Calculated results with some random noise added

Crystal; Space group; Case; Functional; Binding energy (attraction positive) for N_O(-1) + Ta_Hf(0) → N_O–Ta_Hf(-1) [eV]
HfZrO4; Pc; nearest-neighbour pair of Ta on the Hf sublattice and substitutional N on the O site, an ordered alloy; approximate HSE06; 0.12